Estimates for ideal, clean interfaces

When cubic Mo(100)/orthorhombic BaGeO3(001) is calculated with ML-r2SCAN+rVV10 (remark: this method failed a lab check: work of separation), the ideal work of separation (W_sep) is 1.2 J/m2.
We ran ML-r2SCAN+rVV10 on orthorhombic Nb3B4(001)/tetragonal Bi2O2Se(101) (remark: this method failed a lab check: work of separation) and found that its ideal work of separation (W_sep) is 2.9 J/m2.
When CuAu(101)/β-gallia-structured Ga2O3(010) is calculated with ML-r2SCAN+rVV10 (remark: this method failed a lab check: a work of adhesion's change between two substrates), the separation work is 1.4 J/m2.
When tetragonal Ba3SiO5(112)/cubic GeTe(110) is calculated with ML-r2SCAN+rVV10, the ideal work of separation (W_sep) is 0.4 J/m2.
When trigonal TiTe2(0001)/orthorhombic Zr2Se(010) is calculated with ML-r2SCAN+rVV10, the ideal work of separation (W_sep) is 1.5 J/m2.
We ran ML-r2SCAN+rVV10 on cubic TbHg(100)/orthorhombic BaZnF4(110) (remark: this method failed a lab check: work of separation) and found that its ideal work of separation (W_sep) is 1.9 J/m2.
When cubic Mo3Si(111)/monoclinic Ir4Si5(001) is calculated with ML-r2SCAN+rVV10, the ideal work of separation (W_sep) is 4.7 J/m2.
When orthorhombic TaB(010)/cubic HoHg(100) is calculated with ML-r2SCAN+rVV10, the ideal work of separation (W_sep) is 3.8 J/m2.
When Pnma Cr3C2(100) on I-42d AgAlS2(101) is calculated with ML-r2SCAN+rVV10 (remark: this method failed a lab check: work of separation), the ideal work of separation (W_sep) is 2.3 J/m2.
When P-3m1 MgO2H2(0001) on R-3 MgPSe3(0001) is calculated with ML-r2SCAN+rVV10, the ideal work of separation (W_sep) is 0.2 J/m2.
We ran ML-r2SCAN+rVV10 on orthorhombic AuSn4(010)/cubic Al(100) and found that its ideal work of separation (W_sep) is 1.4 J/m2.
We ran ML-r2SCAN+rVV10 on cubic Ra(100)/cubic Y2Ti2O7(100) (remark: this method failed a lab check: work of separation) and found that its ideal work of separation (W_sep) is 1.1 J/m2.